ML estimates for real and hypothetical materials (not simulated directly)

## YSr2GeTe5 in Cmc21, orthorhombic
ML-r²SCAN results
Poisson's ratio σ: 0.263

## ErPtIn in P-62m
ML-r²SCAN results
Poisson's ratio σ: 0.355

## Rh7Ti4Ge6 in Im-3m, cubic
ML-r²SCAN results
Poisson's ratio σ: 0.298

## Ba2NiAl3 in R-3m
ML-r²SCAN results
Poisson's ratio σ: 0.260

## Ta2NiAl3 in R-3m
ML-r²SCAN results
Poisson's ratio σ: 0.206

## W2RuLa in Cmcm, orthorhombic
ML-r²SCAN results
Poisson's ratio σ: 0.359

## sodium cobalt oxide in P4/nmm, tetragonal
ML-r2SCAN+U results
Poisson's ratio σ: 0.318

## Os4ScY3 in P4/mmm, tetragonal
ML-r²SCAN results
Poisson's ratio σ: 0.325

## Y11La5O24 in P1, triclinic
ML-r²SCAN results
Poisson's ratio σ: 0.319

## Co3Au13 in P4/mmm, tetragonal
ML-r²SCAN results
Poisson's ratio σ: 0.418

## Nb2IrCd in Cmcm, orthorhombic
ML-r²SCAN results
Poisson's ratio σ: 0.343

## Lu8As4P3S in R-3m
ML-r2SCAN+rVV10 results
Poisson's ratio σ: 0.207